In place of calculations or measurements, all entries below give a machine-learned model's estimate of what the named method would yield. Some random noise has been added.

Using ML-estimated r2SCAN, we find that the work of adhesion (energy per area to part the interface into relaxed surfaces, leaving the impurity where the energy is lower) for Cr(110) on La2O3(0001) (A-type sesquioxide structure) with 4.7 atoms/nm² of B where the two meet (remark: not checked against measurements) is 2.0 J/m².
Checked the ML-estimated r2SCAN relaxed film-substrate work of separation for a film of Cu(001) on shcherbinaite-type V2O5(001) with Ti at an areal density of 7.3 nm^-2 at the interface (remark: not checked against measurements) and got 1.7 J/m².
For the interfacial work of separation (both surfaces relaxed, impurity retained by the one that binds it more strongly) for a film of Ag(111) on rutile-type IrO2(110) with 0.17 ML of P at the interface (remark: not checked against measurements), the ML-estimated r2SCAN value is 0.9 J/m2.
The separation energy per unit area (after relaxation, impurity kept on the side that minimizes the energy) for the NiAl(110)/FeSi-type CoSi(001) interface after the addition of 9.6 atoms of F per square nanometre (remark: not checked against measurements), according to ML-estimated r2SCAN, is 0.5 J/m2.
With the ML-estimated r2SCAN functional, the relaxed separation energy per unit area for an interface holding a sheet density of 6.6e14 B atoms per cm² between NiAl(110) and TiO2-ended SrTiO3(001) (cubic perovskite structure) (remark: not checked against measurements) works out to 1.59 J/m2.
Modelling Mo-ended Mo3Si(001) (A15 structure) coated with Au(111), with 6.3 S atoms per square nanometre at the boundary (remark: this method has passed no lab check, and failed one on pairs that react) with ML-estimated r2SCAN+rVV10, one finds that the relaxed separation work (lower of the values for leaving the impurity on the film or on the substrate) is 0.5 J/m2.
In this work, the relaxed work of separation (cost per unit area of detaching the film, with the impurity on the more favourable face) for a layer of NiAl(110) on a substrate of CrB-type TaB(111) with 12.3 atoms of P per square nanometre sandwiched between them (remark: not checked against measurements) at the ML-estimated r2SCAN level is 1.0 J/m².
Property: relaxed film-substrate work of separation; system: an interface holding 8.6 H atoms per square nanometre between Cr(110) and α-cristobalite-type SiO2(111) (remark: not checked against measurements); ML-estimated r2SCAN value: 0.8 J/m².
We report the ML-estimated r2SCAN+rVV10 film-substrate work of separation (including relaxation, with the impurity remaining on the surface where it is more stable) for the Sb(0001)/MoO2(010) (tugarinovite structure) junction incorporating 11.2 atoms of O per square nanometre (remark: this method has passed no lab check, and failed one on pairs that react) as about 0.3 J/m2.
Applied to a layer of Al3Sc(111) on a substrate of ZrC(001) (rock salt structure) with 13.6 atoms of F per square nanometre sandwiched between them (remark: not checked against measurements), ML-estimated r2SCAN gives the relaxed separation work (lower of the values for leaving the impurity on the film or on the substrate) as 1.2 J/m2.
